Estimated by a model fitted to DFT

- fluorite CaF2, Nb_Ca-S_F pair: ML-HSE06 (remark: shallow levels aren't counted) location of ε(+4/+3) above the valence band edge 2.2 eV
- HfO2 (Pca21), Ru migration by the interstitial mechanism, polar orthorhombic, charge +2: surrogate HSE06 hopping barrier for long-range diffusion 3.23 eV